Throughout this document, values are a machine-learned model's estimates of what the named functional would produce, not calculations or measurements. Some random noise has been added.

Within the surrogate r2SCAN approximation, the solute segregation energy (energy with the dopant at its preferred interface site less that with it in the semiconductor) for an interstitial N atom at the Ge(111) face beneath a layer of Bi (arsenic type) (remark: an idealized interface) takes the value -0.34 eV.
Applied to one Se atom in place of a host Ge atom at an interface site in the ZrSi/Ge(001) stack (remark: an idealized interface), surrogate r2SCAN gives the minimum segregation energy (interface minus semiconductor interior, at the most favourable site) as -2.40 eV.
Turning to one Sn atom in place of a host Si atom at the buried interface of EuSi2 (ThSi2 type)-covered SiGe(001) (remark: an idealized interface), the surrogate r2SCAN dopant segregation energy (positive if the dopant prefers the semiconductor interior to every interface site) amounts to -0.5 eV.
Question: For an interface between amorphous La0.9Ga0.1O1.5 and SiGe(001) containing the Mn_i defect (remark: an idealized interface; a learned potential made the glass), what is the segregation energy (negative when the best interface site is more stable than a site inside the semiconductor) in surrogate r2SCAN? Answer: 0.34 eV.
With exchange and correlation described by surrogate r2SCAN, the best-site segregation energy (interface minus semiconductor interior) for Mg on the Si sublattice at the interface of Si(111) with an overlayer of Pt2Si (remark: an idealized interface) is about -1.6 eV.
The predicted segregation energy (final minus initial energy as the dopant leaves the semiconductor interior for the best interface site) for V3Si on Si(110) with an interstitial Zn atom at the interface (remark: an idealized interface), using surrogate r2SCAN, is about -2.4 eV.
If surrogate r2SCAN is used for a single Mg atom replacing Ge at the Ge(001) face beneath a layer of YCu2 (remark: an idealized interface), the resulting segregation energy (energy change on moving the dopant from inside the semiconductor to its most stable interface site) is about -2.1 eV.
Surrogate r2SCAN | the Te_Si substitutional defect at the boundary between SiGe(001) and a film of ScCo (remark: an idealized interface) | segregation energy per atom (most stable interface position minus a position inside the semiconductor) | -3.2 eV
Note that the surrogate r2SCAN dopant segregation energy (positive if the dopant prefers the semiconductor interior to every interface site) for the Be_Ge substitutional defect at the interface that Ge(001) forms with Sn (remark: an idealized interface) is about -0.4 eV.
What does surrogate r2SCAN give for the segregation energy (energy change on moving the dopant from inside the semiconductor to its most stable interface site) of Be at a site normally held by Si at the interface of Si(001) with an overlayer of NiSb (remark: an idealized interface)? about -1.6 eV.
Turning to the Sn_Si substitutional defect at the plane of contact between TaAl3 (relaxed from COD 4312726) and Si(001) (remark: an idealized interface), the surrogate r2SCAN interface segregation energy (referenced to the dopant inside the semiconductor, negative if the best interface site attracts it) amounts to about -0.1 eV.
The entry for an interstitial Au atom in the interfacial region of Mo3Ge/Ge(001) (remark: an idealized interface) records the surrogate r2SCAN interface segregation energy as -2.9 eV.
Surrogate r2SCAN interface segregation energy (referenced to the dopant inside the semiconductor, negative if the best interface site attracts it) for an interstitial O atom at the buried interface of amorphous Ti0.8Si0.2O2-covered SiGe(001) (remark: an idealized interface; a learned potential made the glass): -1.3 eV.
